Machine-learning estimates, not calculations

FeRh(100) [Pm-3m]/NdSb(100) [Fm-3m] junction; estimated r2SCAN+rVV10; work of separation per unit area: 2.3 J/m²
CrN(100) [Fm-3m]/CaSnO3(01-12) [R-3] junction; estimated r2SCAN+rVV10; work of separation per unit area: 1.9 J/m²
LaMg2(100) [Fd-3m]/Ta(110) [Im-3m] junction; estimated r2SCAN+rVV10; work of separation per unit area: 2.6 J/m²
Zr2Si(101) [I4/mcm]/MgAu(100) [Pm-3m] junction; estimated r2SCAN+rVV10; work of separation per unit area: 3 J/m²
BN(0001) [P6_3/mmc]/Ba4As2O(001) [I4/mmm] junction; estimated r2SCAN+rVV10; work of separation per unit area: 0.3 J/m²
Im-3m Fe(110) on I4/mcm V5Si3(100); estimated r2SCAN+rVV10; work of separation per unit area: 4.9 J/m²
Fm-3m Co(111) on R-3m Sb(0001); estimated r2SCAN+rVV10; work of separation per unit area: 1.7 J/m²
Cu3Au(100) [Pm-3m]/La2BiO2(101) [I4/mmm] junction; estimated r2SCAN+rVV10; work of separation per unit area: 1.7 J/m²
Ce(111) on Nb2C(01−11) (anti-CdI2 structure); estimated r2SCAN+rVV10 (remark: this method has passed no lab check, and failed one on pairs that react); interface separation energy: 3 J/m²
YH2(111) [Fm-3m]/CaMg2N2(0001) [P-3m1] junction; estimated r2SCAN+rVV10 (remark: this method failed a lab check: work of separation); work of separation per unit area: 1.3 J/m²
Zr5Si3(10-10) [P6_3/mcm]/Na2O(110) [Fm-3m] junction; estimated r2SCAN+rVV10 (remark: this method failed a lab check: work of separation); work of separation per unit area: 2.2 J/m²
Ta2B(101) [I4/mcm]/W2C(010) [Pbcn] junction; estimated r2SCAN+rVV10; work of separation per unit area: 5.2 J/m²